At the ML-r2SCAN+rVV10 level, amorphous Bi52Ta41Ge7 oxide (remark: a learned potential made the glass) shows a formation energy of -2.22 eV/atom. According to an ML model of the study of adsorption in HSE06+D4 (starting from r2SCAN's structures), a Li8Zn5(100) slab in I-43m, No. 217 has an adsorption energy of CO by HSE06+D4 of -1.15 eV. According to ML-r2SCAN+U, Zn2PtO4 in Cm, No. 8 has a static dielectric constant of 11.7. According to ML-r2SCAN+U, a cubic double perovskite Sr2CrNbO6(111) slab has a surface energy of 1.77 J/m².